# Learned estimates of DFT results for real and hypothetical materials (not calculations)

| crystal | functional | electron barrier [eV] |
|---|---|---|
| CuZn(110) on YAlO3(010) (orthorhombic perovskite structure) | ML-r2SCAN+rVV10 with HSE06 band edges | 3.8 |
| Pd(111) on ScPO4(100) (zircon structure) | ML-r2SCAN+rVV10 with HSE06 band edges | 2.7 |
| Ir (001) bonded to B2O3 (01−11) | ML-r2SCAN+rVV10 with HSE06 band edges | 4.1 |
| Ir (001) bonded to Li3PO4 (010) | ML-r2SCAN+rVV10 with HSE06 band edges | 4.6 |
| Al (111) bonded to rutile-structured GeO2 (100) | ML-r2SCAN+rVV10 with HSE06 band edges | -0.1 |
| Rh (111) bonded to SrSnO3 (001) | ML-r2SCAN+rVV10 with HSE06 band edges | 0.6 |
| Sn (100) bonded to Si-terminated La2SiO5 (010) | ML-r2SCAN+rVV10 with HSE06 band edges | 2.2 |
| Re (0001) bonded to diamond-structured C (110) | ML-r2SCAN+rVV10 with HSE06 band edges | 4.2 |
| Rh (111) bonded to diamond-structured C (110) | ML-r2SCAN+rVV10 with HSE06 band edges | 4.2 |
| Al (001) bonded to LiCl (110) | ML-r2SCAN+rVV10 with HSE06 band edges | 3.8 |
| Li(110) on Ta2O5(110) (B-type pentoxide structure) | ML-r2SCAN+rVV10 with HSE06 band edges | 0.5 |
| Ir (111) bonded to TiO2-terminated SrTiO3 (001) | ML-r2SCAN+rVV10 with HSE06 band edges | 0.6 |
| In (101) bonded to La2SiO5 (−101) | ML-r2SCAN+rVV10 with HSE06 band edges | 2.5 |
| CuPd(110) on LiYF4(112) (scheelite structure) | ML-r2SCAN+rVV10 with HSE06 band edges | 4.5 |
| Pt (111) bonded to NaTaO3 (001) | ML-r2SCAN+rVV10 with HSE06 band edges | 1.0 |
| W(110) on SnO2(110) (rutile structure) | ML-r2SCAN+rVV10 with HSE06 band edges | -0.4 |